Estimates, from a fitted model

For each compound: ML-estimated dielectric constant; ML-estimated formation enthalpy [eV/atom]; ML-estimated highest zone-centre phonon frequency [cm⁻¹]; ML-estimated isotropic shear modulus [gigapascals]; ML-estimated heat conductivity [W/m·K]
zinc titanium tantalum oxide (ZnTiTa2O8) is 30.0 -2.92 880 74 2.24
LaNaO2 is 19.3 -2.96 446 43 3.30
Bi4Br3Fe3O9 is 22.8 -1.38 647 26 2.11
Sm5CeZnO10 is 20.7 -3.57 644 59 1.72
Sc2Se3 is 20.0 -1.91 284 34 2.88
CaLa3H5O8 is 18.1 -2.59 2553 32 1.97
lanthanum nickel zirconium oxide (La2NiZrO6) is 25.2 -3.29 714 79 2.79
lithium tantalum nitride (Li7TaN4) is 12.9 -0.89 823 61 3.87
Sr6.75Ba2.25Ce2Ti12O36 is 278 -3.48 789 90 2.30
CsNaS5Si2 is 6.9 -1.18 663 9 0.91
strontium bismuth niobium oxide (Sr2BiNbO6) [C2/m, no. 12] is 68 -2.69 758 51 1.29
barium vanadium indium oxide (BaV2In2O9) is 10.6 -2.44 933 36 2.49
strontium hafnium oxide (Sr6HfO8) is 12.5 -3.28 552 60 2.69
strontium calcium tin oxide (Sr0.3Ca0.7SnO3) is 16.1 -2.60 742 90 2.84
Al0.81B0.19N is 9.7 -1.51 989 130 11.6
Ge2K2O9Ti2 is 18.8 -2.58 925 48 2.49
potassium lead oxide (K6PbO5) is 9.5 -1.44 463 18 1.59
Sr3Y4O9 [R-3m] is 19.0 -3.60 653 60 2.76
Sr3ZnNb2O9 (strontium zinc niobate) is 45.6 -3.04 823 62 2.09
AlInO6Se is 10.6 -1.85 857 74 6.5
INdO6Ti is 22.7 -2.43 821 41 1.73
CsEu2NO5 is 13.1 -2.33 984 29 2.08
strontium neodymium tantalum oxide (Sr3NdTa3O12) is 28.1 -3.38 869 69 1.27
CoSeNbO6 [P21212] is 12.5 -1.71 969 38 2.25
Sr3CaNb2O9 [P-3m1] is 37.5 -3.25 835 71 2.19
BaNa2SiO4 is 10.2 -2.83 922 35 1.75
ytterbium gallium oxide (Yb3GaO6) is 14.2 -3.41 687 68 4.24
praseodymium yttrium oxide (PrYO3) is 23.2 -3.84 599 70 2.38
FeS7Sb4 is 42.3 -0.34 343 20 1.26
B2ClHoO6Sr2 is 9.8 -3.24 1407 38 2.19
calcium tantalum copper oxide (Ca0.9Ta4Cu0.1O11) [P6322, no. 182] is 36.3 -3.16 915 51 3.15
BBa2NbO6 [I4/m, no. 87] is 25.0 -3.13 1267 45 2.30